| Formula | Symmetry | System | Theory | Remark | Result |
|---|---|---|---|---|---|
| interface between crystalline Ti$_{3}$SbN$_{4}$ and a-Al$_{2}$O$_{3}$ | - | - | ML-DFT (r2SCAN) | a learned potential made the glass; this method failed a lab check | gate electrode EWF 3.8 eV |
| interface between PtGa$_{2}$ and 6H-SiC(0001) | - | - | ML-r²SCAN with HSE06 band edges | this method failed a lab check | Schottky barrier height for electrons 1.4 eV |
| NdScO$_{3}$(100) (Pnma)/LuNbO$_{4}$(110) (C2/c) | - | - | ML-r²SCAN+rVV10 with HSE06 band edges | 4f levels left out | valence-band edge of NdScO$_{3}$ above that of LuNbO$_{4}$ 0.2 eV |
| Mn$_{5}$Ge$_{3}$(0001) (P6$_{3}$/mcm) covered by MgS(100) (Fm$\bar{3}$m) | - | - | ML-r²SCAN+rVV10 | this method failed a lab check | work of separation W$_{sep}$ 1.0 J m-2 |
| FrBiMnCl6 | P312 | - | ML-r²SCAN+U+rVV10 | - | hole effective mass 16 mₑ |
| largely disordered MgRu on amorphous Al2O3 | - | - | ML-DFT (r2SCAN) | a learned potential made the glass | unrelaxed work of separation 3.3 J m-2 |
| a-(Ti$_{0.66}$Hf$_{0.34}$)O$_{2}$ | - | - | ML-DFT (r2SCAN) | a learned potential made the glass | zero-frequency dielectric constant 26 |
| interface between IrTe$_{2}$ and 3C-SiC(100) | - | - | ML-DFT (r2SCAN) | - | interfacial energy γ 1.4 J m-2 |
| BBiSnTe$_{4}$ | P2$_{1}$, #4 | (100) facet | ML-r²SCAN+rVV10 | - | surface energy σ 0.2 J m-2 |
| Pt$_{3}$Tc | I4/mmm, #139 | - | ML-DFT (r2SCAN) | - | resistivity ρ at 300 K 25 μΩ-cm |
| Mg$_{2}$NF(101) (I4$_{1}$/amd)/BAs(110) (F$\bar{4}$3m) | - | - | ML-r²SCAN+rVV10 with HSE06 band edges | - | valence-band edge of Mg$_{2}$NF above that of BAs -0.5 eV |
| Cr$_{3}$Ge$_{3}$Pd | P6$_{3}$/mmc, #194 | - | ML-DFT (r2SCAN) | - | estimated electronic band gap 0.0 eV |
| AlO$_{20}$Ru$_{4}$Sr$_{10}$ | I4/m, #87 | - | ML-r²SCAN+U | - | E$_{form}$ -2.6 eV atom⁻¹ |
| amorphous magnesium-nitrogen-hydrogen (51 at.% Mg, 20 at.% N and 29 at.% H, 2.065 g/cm3) | - | - | ML-DFT (r2SCAN) | a learned potential made the glass | zero-frequency dielectric constant 10 |
| Nb$_{3}$B$_{4}$(001) (Immm) covered by SrTiO$_{3}$(110) (Pm$\bar{3}$m) | - | - | ML-r²SCAN+rVV10 | this method failed a lab check | work of separation W$_{sep}$ 2.4 J m-2 |
| Ge$_{4}$P$_{6}$Sr$_{3}$ | P2$_{1}$/m, #11 | - | ML-r²SCAN+rVV10 | - | compression modulus 55 GPa |
| AuCuGeSe$_{3}$ | Pca2$_{1}$, #29 | - | ML-r²SCAN+rVV10 | - | hole effective mass 0.9 mₑ |
| Bi$_{2}$EuPd$_{2}$ | P4/nmm, #129 | - | ML-r²SCAN+rVV10 | - | compression modulus 79 GPa |
| Hf | P63/mmc | dilute Sn solute | ML-DFT (r2SCAN) | - | enthalpy of dissolution of the solute from its elemental form -0.8 eV |
| a-Si$_{30.5}$Ba$_{6.3}$O$_{55}$N$_{8.2}$ | - | - | ML-r²SCAN with HSE06's shift | a learned potential made the glass; this method failed a lab check | estimated Tauc bandgap E$_{g}$ 5.7 eV |
| amorphous antimony-selenium-sulfur (11 at.% Sb, 71 at.% Se and 18 at.% S) | - | - | ML-r²SCAN+rVV10 | a learned potential made the glass | formation energy 0.0 eV atom⁻¹ |
| Cu(001) on HfGeO4(001) (scheelite structure) | - | - | ML-r²SCAN+rVV10 with HSE06 band edges | - | Schottky barrier height for electrons 1.7 eV |
| Nb4Bi6Sb3Pd8Pt2 | Cm | (203) surface | ML-DFT (r2SCAN) | - | work function φ 4.3 eV |
| Mg2Hf3O8 | P4332 | (110) surface | ML-DFT (r2SCAN) | - | surface energy σ 1.3 J m-2 |